Q: What does ML-DFT-r2SCAN give for Ge1 O6 Sn2 (space group No. 136)?
A: The ε_∞ is 4.12.

Q: What does ML-r2SCAN+rVV10 give for bismuth telluride monolayer contacted by palladium(100)?
A: The unrelaxed work of separation W_sep is 2.42 J/m^2.

Task: estimate the ML-r2SCAN+rVV10 result for amorphous Si93Ir7 at 2.512 g/cm³ (remark: a learned potential made the glass).
Answer: Young's modulus 130 GPa

Q: What does ML-r2SCAN+rVV10 give for a-Si33C41H26 (at.%, ρ = 2.080 g/cm³) (remark: a learned potential made the glass)?
A: The Young's modulus is 143 GPa.

Q: What does ML-DFT-r2SCAN give for a (041)-oriented Ag9 Ti1 surface (space group No. 65)?
A: The WF is 4.31 eV.

Q: What does ML-r2SCAN+rVV10 with HSE06 band edges give for the cubic cobalt aluminide (110)/tetragonal magnesium germanium phosphide (110) interface (remark: this method failed a lab check)?
A: The barrier height Φ_Bn is 0.68 eV.

Task: estimate the ML-r2SCAN+rVV10 result for a cubic lanthanum monosulfide (100)/hexagonal osmium(10-11) stack (remark: this method failed a lab check).
Answer: interfacial work of separation 2.73 J/m^2

Q: What does ML-DFT-r2SCAN give for amorphous B84Si16 oxynitride with 20% N (remark: a learned potential made the glass)?
A: The dielectric constant κ (static) is 3.92.

Task: estimate the ML-DFT-r2SCAN result for amorphous N46Mg36Al18 oxide (remark: a learned potential made the glass).
Answer: dielectric constant κ (static) 8.0

Task: estimate the ML-DFT-r2SCAN result for Ge and Sn on each other's sites in EuGeSn (space group P63mc) (charge: 0).
Answer: swap energy ΔE_swap for two nearby atoms 0.20 eV

Q: What does ML-HSE06 + SOC give for In0.8125Ga0.1875As0.0625P0.9375/GaP0.6875Sb0.3125 on Al0.875Ga0.125As(001) (remark: this method failed a lab check)?
A: The conduction band offset ΔE_c (positive if lower in the first layer) is 0.44 eV.

Q: What does ML-DFT-r2SCAN give for LaTiTaN4 (space group Pbca)?
A: The optical dielectric constant calculated with r2SCAN is 10.4.

Task: estimate the ML-DFT-r2SCAN result for W in dilute solid solution in Fe (space group No. 229).
Answer: enthalpy of dissolution of the solute from its elemental form 0.38 eV

Task: estimate the ML-r2SCAN with hybrid band edges result for the a-Al0.6Zr0.4O1.7/tungsten diselenide monolayer interface (remark: a learned potential made the glass; this method failed a lab check).
Answer: conduction band discontinuity (insulator relative to the semiconductor) 1.34 eV

Task: estimate the ML-DFT-r2SCAN result for B1 Co7 Ni2 (space group No. 63).
Answer: rigidity modulus 84 GPa

Task: estimate the ML-r2SCAN+rVV10 result for I6 K4 Pb1 (space group No. 167) (remark: without LO-TO splitting).
Answer: highest optical phonon frequency at Γ 129 cm-1

Task: estimate the ML-r2SCAN, quasi-harmonic to first order result for Hg1 Ni1 O10 V3 (space group No. 5).
Answer: mean linear thermal expansion coefficient at 300 K from r2SCAN 6.1 ppm/°C

Task: estimate the ML-DFT-r2SCAN result for the (Sn_Ir + Ir_Sn) defect complex in Ir3 O12 Sn5 (space group No. 189) (charge: 0).
Answer: swap energy ΔE_swap for two nearby atoms 1.74 eV

Task: estimate the ML-DFT-r2SCAN result for As3 Ca2 Ge2 Sb1 (space group No. 42).
Answer: mean κ_lat at 300 K with no phonon–isotope scattering (r2SCAN phonon BTE) 1.34 W m-1 K-1

Task: estimate the ML-DFT-r2SCAN result for MnCu4Sn (space group F-43m).
Answer: bulk modulus 128 GPa

Q: What does ML-r2SCAN+D3 give for a-Ge17Sb7Te32Se44 (remark: a learned potential made the glass)?
A: The energy of formation is -0.06 eV/atom.

Task: estimate the ML-DFT-r2SCAN result for crystalline Zr3IrC4 on an a-HfO2 substrate (remark: a learned potential made the glass; this method failed a lab check).
Answer: effective workfunction Φ_eff 4.27 eV

Task: estimate the ML-DFT-HSE06 result for a-(Ga2O3)0.73(Al2O3)0.27 (remark: a learned potential made the glass).
Answer: estimated band gap E_g including band-tail states 4.31 eV

Q: What does ML-DFT-r2SCAN give for In12 Sc1 Sr3 (space group No. 123)?
A: The rigidity modulus is 20.4 GPa.

Q: What does ML-r2SCAN+rVV10 with HSE06 band edges give for orthorhombic SrCaGe(100) on top of orthorhombic Sr2SnS4(100)?
A: The valence band offset ΔE_v (positive if lower in the substrate) is 2.80 eV.

Q: What does ML-DFT-r2SCAN give for Zn in dilute solid solution in V (space group No. 194)?
A: The enthalpy of dissolution of the solute from its elemental form is -0.06 eV.

Q: What does ML-DFT-r2SCAN give for LiH2PO4·H2O (space group P21/c)?
A: The CBM effective mass is 0.55 m0.

Task: estimate the ML-DFT-HSE06 result for O12 P3 Sn1 Ta1 (space group No. 161).
Answer: estimated energy band gap 5.49 eV

Task: estimate the ML-r2SCAN+rVV10 with HSE06 band edges result for the hexagonal Ti2AlC(0001)/orthorhombic cesium sulfide (100) interface (remark: this method failed a lab check).
Answer: barrier height Φ_Bn 2.57 eV

Q: What does an ML model of the study of adsorption in HSE06 (starting from r2SCAN's structures) give for a (103)-oriented In9 Rh5 Y2 surface (space group No. 139)?
A: The hydrogen adsorption energy calculated with the HSE06 hybrid functional is -0.65 eV.

Task: estimate the ML-r2SCAN with HSE06 band edges result for TaV2 on β-Ga2O3(001) (remark: this method failed a lab check).
Answer: barrier height Φ_Bn 0.05 eV

Task: estimate the ML-DFT-r2SCAN result for Ca4 Nb2 O11 Si1 (space group No. 14).
Answer: CBM effective mass 1.94 m0